Output of a DFT surrogate.

| compound | space group | functional | result |
|---|---|---|---|
| C4H12BaO10 | P-1 | ML-r2SCAN+rVV10 | effective mass of holes 10.3 m0 |
| CrSe(PO4)2F2 | Pbam | ML-r2SCAN+U | effective mass of holes 8.3 m0 |
| SbMnCl4 | C2/m | ML-r2SCAN+rVV10, without spin-orbit coupling, averaged at 300 K, over all directions | mean hole effective mass mh* 1.47 m0 |
| Ba3SrY8Cu4O20 | Pm | ML-r²SCAN | effective mass of holes 6.5 m0 |
| NaLiSnF6 | P-31c | ML-r²SCAN | effective mass of holes 27.3 m0 |
| Cd3NICl2 | Pm | ML-r2SCAN+rVV10 | effective mass of holes 1.02 m0 |
| Ge3SeS5 | P31m | an ML model of a calculation of effective masses (r2SCAN on HSE06's structure, without spin-orbit coupling) | mean hole effective mass mh* 1.09 m0 |
| Ce2MnNi2P2O13 | R-3 | ML-r2SCAN+U | effective mass of holes 6.5 m0 |
| Cd3InNS3 | Pmn21 | ML-HSE06 with spin-orbit coupling where it matters, averaged at 300 K | avg. mh* at the HSE06 level 0.97 m0 |
| SrYAgCl6 | P-31c | ML-r2SCAN+rVV10 | effective mass of holes 6.9 m0 |
| Ca7Mn2In2P8 | P-3m1 | ML-r²SCAN | effective mass of holes 1.02 m0 |
| SrAuO2 | C2/m | ML-r2SCAN+rVV10, averaged at 300 K | mean hole effective mass mh* 1.34 m0 |
| Sr3DyRhO6 | R-3c | ML-r²SCAN | effective mass of holes 4.2 m0 |
| AlBi3Rh4O12 | P1 | ML-r²SCAN | effective mass of holes 2.97 m0 |
| tetragonal spinel zinc orthotitanate | - | ML-r2SCAN+rVV10, averaged at 300 K | mean hole effective mass mh* 2.60 m0 |
| LaIr3O6 | C2/m | ML-r²SCAN | effective mass of holes 2.66 m0 |